* Pb(111) deposited on NbC(001) (rock salt type): ML-r2SCAN+rVV10 spacing 2.78 Å
* Rh(001) deposited on RuB₂(210) (ruthenium diboride type): ML-r2SCAN+rVV10 spacing 1.15 Å